In place of calculations or measurements, all entries below give a machine-learned model's estimate of what the named method would yield. Some random noise has been added.

With ML-estimated r²SCAN, the segregation energy for a substitutional B atom placed at the ZrGe2 (C49)-on-Ge(111) interface (remark: an idealized interface) is about -0.33 eV.
Our ML-estimated r²SCAN estimate of the dopant segregation energy (positive if the dopant prefers the semiconductor interior to every interface site) for an interface between Sc5Si3 and SiGe(100) containing one F atom in an interstitial position (remark: an idealized interface) is -1.75 eV.
Q: What is the ML-estimated r²SCAN interface segregation energy for C on the Si sublattice at the buried interface of Mn5Ge3-covered SiGe(110) (remark: an idealized interface)? A: about -1.5 eV.
Question: For Mo at an interstitial site at the interface between Pd2Ge and SiGe(100) (remark: an idealized interface), what is the segregation energy per atom (most stable interface position minus a position inside the semiconductor) in ML-estimated r²SCAN? Answer: -1.1 eV.
For a system consisting of one Pt atom in an interstitial position in the interfacial region of W/Si(110) (remark: an idealized interface), the ML-estimated r²SCAN energy of segregation (dopant at the optimal interface site minus dopant in the semiconductor) is -2.0 eV.
If ML-estimated r²SCAN is used for Se on a host lattice site at the SiGe(110) face beneath a layer of LaSi2 (ThSi2 type) (remark: an idealized interface), the resulting segregation energy (best interface site versus semiconductor bulk, negative values favour pile-up) is -3.7 eV.
For the best-site segregation energy of interstitial Li at the TaGe2 (CrSi2 type)/Si(100) interface (remark: an idealized interface), ML-estimated r²SCAN yields -0.56 eV.
The ML-estimated r²SCAN number for the segregation energy of Ga on the Si sublattice in the interfacial region of RhSi (FeSi type)/SiGe(100) (remark: an idealized interface) is -0.9 eV.
The segregation energy for interstitial Nb at the junction of TaCr2 and Si(111) (remark: an idealized interface), according to ML-estimated r²SCAN, is about -2.9 eV.
In ML-estimated r²SCAN, the minimum segregation energy (interface minus semiconductor interior, at the most favourable site) associated with the N interstitial at the interface that Si(110) forms with VPt2 (remark: an idealized interface) is -1.13 eV.
For a system consisting of the Zr interstitial at the SiGe(110) face beneath a layer of Ir (fcc) (remark: an idealized interface), the ML-estimated r²SCAN interface segregation energy is -3.5 eV.
